| formula | symmetry | method | sub-gap reflectivity R |
|---|---|---|---|
| monoclinic Ba2CaGa2O6 | C2/m, no. 12 | ML-HSE | 0.084 |
| orthorhombic YF3 | Pnma, no. 62 | ML-r²SCAN | 0.0511 |
| SrTeO4 | I41/a | ML-HSE | 0.075 |
| MgNiGeO4 | Pnma | ML-r²SCAN+U and HSE06 | 0.085 |